As a reference point, PdGe2 has an ML-estimated polycrystalline bulk modulus of 130 GPa.
Hf6N; ML-estimated compression modulus; 120 GPa
Correction: the ML-estimated compression modulus of AuPt is 191 GPa.
The ML-estimated bulk modulus K of Cs2MoRe2O10 is 19 GPa.
Exercise 4. Use the fact that the ML-estimated bulk modulus of K3ClO5 is 25.5 GPa.
Cr2GeO4 shows an ML-estimated bulk modulus B of around 111 GPa.
What's the ML-estimated polycrystalline bulk modulus of Na0.53K0.47Br? It's 18.3 GPa.